Predictions of a model fitted to DFT for real and hypothetical materials (not first-principles results)

| compound | space group | system | functional | occupied surface-state energy relative to the VBM [eV] |
|---|---|---|---|---|
| C9H12O8Zn(01-1) slab | P-1, no. 2 | - | ML-r²SCAN | 0.192 |
| CaNaTeF | P4/nmm | (001) surface | ML-r²SCAN | 0.278 |
| Ca3S4(130) slab | Fdd2, no. 43 | - | ML-r2SCAN+rVV10 | 0.282 |
| Ac(CN2)Br(001) slab | P21/m, no. 11 | - | ML-r²SCAN | 0.231 |
| RbCrO3F(001) slab | P21/c, no. 14 | - | ML-r²SCAN | 0.139 |
| TlLaO3 | P63cm | (11-20) surface | ML-r²SCAN | 0.259 |
| Sr2ZnSO6 | R-3m | (10-11) surface | ML-r²SCAN | 0.200 |
| ScIn3O3 | P-31m | (0001) surface | ML-r²SCAN | 0.158 |